Estimates for ideal, clean interfaces

1. CuAu(101) deposited on PtSi(111): ML-estimated r2SCAN+rVV10 (remark: this method has passed no lab check, and failed one on pairs that react) work of separation 2.26 J/m²
2. P4/mmm TiAl(101) on I4/mcm W5Si3(110): ML-estimated r2SCAN+rVV10 work of separation 4.09 J/m²
3. cubic ZrRu(110) covered by hexagonal Pm(0001): ML-estimated r2SCAN+rVV10 work of separation 3.06 J/m²
4. Fm-3m VN(100) on I41/amd MoB(001): ML-estimated r2SCAN+rVV10 work of separation 2.77 J/m²
5. cubic SrS(100) covered by rhombohedral Y6WO12(10-11): ML-estimated r2SCAN+rVV10 work of separation 0.78 J/m²
6. Cmcm YGe3(010) on I-4 Cu2ZnSnS4(100): ML-estimated r2SCAN+rVV10 (remark: this method failed a lab check: work of separation) work of separation 2.28 J/m²
7. Pm-3m YPt3(111) on R-3m B6P(0001): ML-estimated r2SCAN+rVV10 (remark: this method failed a lab check: work of separation) work of separation 4.01 J/m²
8. Pmmn Cu3Al(100) on P6/mmm AlB2(0001): ML-estimated r2SCAN+rVV10 work of separation 2.81 J/m²